Machine-learning estimates, not calculations

With ML-r2SCAN+rVV10, we obtain for ZrSi (010) on top of CuAl<sub>2</sub> (101) a work per unit area to separate the interface into two free surfaces of 2.49 J m⁻².
Calculations on BaAg<sub>5</sub> (11-21) on top of Cu (110) with ML-r2SCAN+rVV10 yield a work per unit area to separate the interface into two free surfaces of 2.17 J m⁻².
With ML-r2SCAN+rVV10, we obtain for Hf<sub>2</sub>Si (101) on top of Sm<sub>2</sub>O<sub>2</sub>Te (101) (remark: this method failed a lab check: work of separation) a work per unit area to separate the interface into two free surfaces of 1.75 J m⁻².
Calculations on KI (110) on top of AlInAs<sub>2</sub> (112) [zincblende (110)] with ML-r2SCAN+rVV10 yield a work per unit area to separate the interface into two free surfaces of 0.26 J m⁻².
With ML-r2SCAN+rVV10, we obtain for MoP (10-10) on top of cubic TaN (100) a work per unit area to separate the interface into two free surfaces of 3.71 J m⁻².
With ML-r2SCAN+rVV10, we obtain for HfS<sub>2</sub> (0001) on top of Sr<sub>2</sub>Si (010) a work per unit area to separate the interface into two free surfaces of 1.05 J m⁻².
With ML-r2SCAN+rVV10, we obtain for F-43m AlP(100) on Fm-3m Li2Te(111) a work per unit area to separate the interface into two free surfaces of 0.91 J m⁻².
With ML-r2SCAN+rVV10, we obtain for TaAs (103) on top of TaS<sub>3</sub> (10-1) a work per unit area to separate the interface into two free surfaces of 0.5 J m⁻².